Estimated by a model fitted to DFT

With ML-r2SCAN+rVV10, we obtain for R-3m KNdS2(10-11) on F-43m ZnS(110) an interfacial work of separation of 0.3 J m-2.
Calculations on rock-salt KI (110) with a body-centered tetragonal In (101) overlayer with ML-r2SCAN+rVV10 (remark: this method failed a lab check: work of separation) yield an interfacial work of separation of 0.3 J m-2.
With ML-r2SCAN+rVV10, we obtain for rock-salt PaN (100) with a B2 TiRe (100) overlayer an interfacial work of separation of 4.3 J m-2.
With ML-r2SCAN+rVV10, we obtain for orthorhombic Cu2SnTe3 (010) with a Heusler Co2MnSn (100) overlayer an interfacial work of separation of 2.3 J m-2.
Calculations on orthorhombic BaPd (010) with a tetragonal Co2B (101) overlayer with ML-r2SCAN+rVV10 yield an interfacial work of separation of 1.9 J m-2.
With ML-r2SCAN+rVV10, we obtain for P63/mmc Nd(0001) on R-3m RbLaO2(0001) (remark: this method failed a lab check: work of separation) an interfacial work of separation of 0.3 J m-2.
With ML-r2SCAN+rVV10, we obtain for cubic Ge (110) with a tetragonal Fe2B (101) overlayer (remark: this method failed a lab check: work of separation) an interfacial work of separation of 2.5 J m-2.
With ML-r2SCAN+rVV10, we obtain for Y(0001) on HfSi2(101) (C49 structure) (remark: this method has passed no lab check, and failed one on pairs that react) an interfacial work of separation of 2.9 J m-2.
Calculations on tetragonal V5Si3 (101) with a rhombohedral Ti5Al2C3 (0001) overlayer with ML-r2SCAN+rVV10 yield an interfacial work of separation of 4.2 J m-2.
With ML-r2SCAN+rVV10, we obtain for cubic RbCaF3 (100) with a cubic YSb (100) overlayer (remark: this method failed a lab check: work of separation) an interfacial work of separation of 0.9 J m-2.
Calculations on orthorhombic RbO (011) with a tetragonal TiAl3 (112) overlayer with ML-r2SCAN+rVV10 (remark: this method failed a lab check: work of separation) yield an interfacial work of separation of 0.4 J m-2.
Calculations on tetragonal Cu2ZnSiTe4 (110) with a cubic BaZrO3 (110) overlayer with ML-r2SCAN+rVV10 yield an interfacial work of separation of 0.8 J m-2.
With ML-r2SCAN+rVV10, we obtain for rhombohedral KErTe2 (10-14) with a rhombohedral B (10-11) overlayer an interfacial work of separation of 1.6 J m-2.
With ML-r2SCAN+rVV10, we obtain for cubic Ir (100) with a trigonal ZrTe2 (0001) overlayer an interfacial work of separation of 1.7 J m-2.
With ML-r2SCAN+rVV10, we obtain for L12 Ni3Si (111) with a B2 TiRe (110) overlayer an interfacial work of separation of 5.2 J m-2.
With ML-r2SCAN+rVV10, we obtain for orthorhombic Pd7Se4 (010) with a hexagonal Nb5N6 (10-12) overlayer an interfacial work of separation of 2.2 J m-2.